## MnV₈Si₂ [No. 71]
ML-r²SCAN results
plasma energy: 2.43 eV

## MnNa₄O₄ [No. 42]
ML-r²SCAN+U results
bulk modulus B: 56 GPa

## Sm₂Te₃ [No. 71]
ML-r²SCAN and r²SCAN+rVV10 results
static dielectric constant κ: 16.9

## Co₂BaO₃ [No. 43]
ML-r²SCAN+U results
static dielectric constant κ: 15.5

## Ti₂VO₄ [No. 88]
ML-HSE06 results
estimated E_gap: 1.37 eV

## Ba₃GeZr₂O₉ [No. 12]
ML-r²SCAN results
average electron effective mass: 0.75 m0

## HfZrSbP [P63mc]
ML-r²SCAN results
bulk modulus B: 123 GPa

## Bi2Si2O7 [C2/m], interstitial H, in the growth that favours it most
ML-r²SCAN with HSE06 band edges results
remark: further charges may be stable
formation energy (EF = Eg/2): 0.45 eV